Q: What does ML-r2SCAN+rVV10 give for a (001)-oriented BaW₄Hf₅ surface [No. 123]?
A: The surface energy is 0.5 J/m2.

Q: What does ML-r2SCAN with HSE06's shift give for amorphous Zr₀.₅₈Hf₀.₃₇Ta₀.₀₅Ox (remark: a learned potential made the glass; this method failed a lab check)?
A: The estimated Tauc gap is 5.1 eV.

Q: What does ML-hybrid DFT (HSE06) give for the point defect Be_Fe in SrFeN₃ [No. 63] (remark: further charges may be stable)?
A: The transition level above valence band (0/-1) is 0.5 eV.

Task: estimate the ML-r2SCAN+rVV10 result for a film of Nb (110) on CsH (100) (remark: this method failed a lab check).
Answer: work of separation 0.9 J/m²

Q: What does ML-HSE06 on a learned potential's paths give for N diffusion via vacancies in C₁₃H₁₈N₆O [No. 2] (ion charge: 1, path: the easiest)?
A: The migration barrier is 1.1 eV.

Task: estimate the ML-DFT (r2SCAN) result for BaGd4ZrPbO11 [P21].
Answer: hole mass 5 m_e

Q: What does ML-r2SCAN+rVV10 give for the (11-26) surface of ZnIn3Pb2Se6 [R-3m]?
A: The work function is 4.3 eV.

Task: estimate the ML-DFT (r2SCAN) result for MnVS₂ [No. 51].
Answer: shear modulus 39 GPa

Task: estimate the ML-hybrid DFT (HSE06) result for Sr₂Ca₃Fe₁₇O₃₂ [No. 1].
Answer: estimated band gap 0.8 eV

Task: estimate the ML-DFT (r2SCAN) result for amorphous Co–Ta–Fe (88 at.% Co, 8 at.% Ta and 4 at.% Fe) (remark: a learned potential made the glass).
Answer: density 9.9 g/cm³

Q: What does ML-r2SCAN with HSE06 band edges give for the point defect Co_Al in GaAlAs₂ [No. 122] (growth conditions giving the lowest defect formation energy) (remark: further charges may be stable)?
A: The formation energy with Fermi level in mid gap is 1.0 eV.

Q: What does ML-r2SCAN+rVV10 give for a film of YGe (010) on AlAs (110) (remark: this method failed a lab check)?
A: The work of separation is 1.4 J/m².

Task: estimate the ML-DFT (r2SCAN) result for a dilute Al solute in Ca [Im-3m].
Answer: heat of solution from its element 0.0 eV

Task: estimate the ML-DFT (r2SCAN) result for the (101) surface of Si2Fe [P43212].
Answer: ionization energy 4.9 eV

Task: estimate the ML-DFT (r2SCAN) result for a (001)-oriented Y₆P₂Te₃Se surface [No. 12].
Answer: work function 4.1 eV

Task: estimate the ML-GW (G0W0 from HSE06) result for Rb₃PmS₃ [No. 11] (remark: 4f levels left out).
Answer: estimated band gap 4.3 eV

Task: estimate the ML-r2SCAN on a learned potential's paths result for Ir diffusion via vacancies in IrAu [No. 123] (path: the easiest).
Answer: migration barrier 1.9 eV

Task: estimate the ML-DFT (r2SCAN) result for Ir₄Ge₃Sb₆Te₃ [No. 148].
Answer: mean electron mass 0.5 m_e

Q: What does an ML model of a learned potential give for amorphous Y45Se40La10Mg5 oxide?
A: The density is 4.7 g/cm³.

Task: estimate the ML-DFT (r2SCAN) result for a neutral O vacancy in C18H10Cl2O2 [P-1] (O-rich).
Answer: defect formation energy 3.2 eV

Q: What does ML-DFT (r2SCAN) give for the interface between largely disordered Be₃Pt and HfSiO₄ (remark: a learned potential made the glass)?
A: The unrelaxed work of separation is 2.4 J/m².

Q: What does ML-DFT (r2SCAN) give for the neutral point defect V_Au in BaAuSb₂ [No. 63] (Au-rich chemical potentials)?
A: The defect formation energy is 0.7 eV.

Q: What does ML-DFT (r2SCAN) give for a neutral Y vacancy in Y3MoO6(BO3) [P63] (Y-rich)?
A: The defect formation energy is 13.7 eV.

Task: estimate the ML-DFT (r2SCAN) result for InGa₄Al [No. 12].
Answer: energy of formation 0.1 eV/atom